melt-quenched amorphous Ge₀.₃₇Te₀.₂₇Se₀.₂₂Sb₀.₁₄ by ML-r2SCAN+rVV10 (remark: a learned potential made the glass) → ΔE_form -0.01 eV per atom
melt-quenched amorphous zirconium lanthanum oxynitride (La/(Zr+La) = 0.04, N/(N+O) = 0.1) by ML-r2SCAN+rVV10 (remark: a learned potential made the glass) → ΔE_form -3.44 eV per atom